ML estimates (not simulated directly)

ML-r2SCAN meta-GGA gives WFe₇ (space group P6̄m2) a vibrational contribution to the free energy at 200 K of 19.3 meV per atom.
ML-r2SCAN meta-GGA gives HoInO₃ (space group P6₃cm) a vibrational contribution to the free energy at 200 K of 46.0 meV per atom.
ML-r2SCAN meta-GGA gives SrPtGeO₆ (space group P312) a vibrational contribution to the free energy at 200 K of 55.6 meV per atom.
ML-r2SCAN meta-GGA predicts that LaPO₄ (space group R3̄m) has a vibrational contribution to the free energy at 200 K of 73.6 meV per atom.
ML-r²SCAN+U predicts that CdIn₂F₈ (space group R3̄m) has a vibrational contribution to the free energy at 200 K of 30.8 meV per atom.
ML-r2SCAN meta-GGA predicts that AuRu3O12 (space group R3c) has a vibrational contribution to the free energy at 200 K of 43.4 meV per atom.
ML-r2SCAN meta-GGA predicts that ScP₂S₆ (space group Fdd2) has a vibrational contribution to the free energy at 200 K of 31.6 meV per atom.
ML-r²SCAN+rVV10 predicts that H₃SbO₄ (space group P2₁/c) has a vibrational contribution to the free energy at 200 K of 155.4 meV per atom.